Estimates, from a fitted model

Columns: ML-estimated atomic volume [Å³/atom]; ML-estimated shear modulus G [GPa]; ML-estimated melting temperature T_m [K]; ML-estimated highest Γ-point phonon frequency [cm⁻¹]
O3Cu0.89Pd0.11N0.92, 12.53 12 592 1507
Li6CuTe6Br2OF2, 22.1 12 777 537
Ce2Fe3NiGe4, 16.96 51 1475 287
Sb2P2S7, 24.6 12 747 541
monoclinic MgV2PbS7 (P2_1/c, monoclinic), 22.0 16 1111 513
CaAg2GeSe4, 24.6 14 1084 291
Rb2TlSbF6, 21.2 9 703 480
CaSi2Ni, 16.89 53 1495 399
Ti18AlB14O6, 10.38 160 2480 757
NaCsFeGe4O10, 14.92 27 1333 952
Na2ZnAgP5C5S5, 21.4 10 700 1427
Sc2AgPd6, 15.74 59 1709 227
Ca2B10O17, 8.18 120 1331 1316
hexagonal LuFe0.68Mn0.32O3 (P6_3cm, hexagonal), 12.18 70 1980 690
Ca2Si3PbSeO11, 13.28 39 1392 1063
GdAs5, 22.8 32 1148 273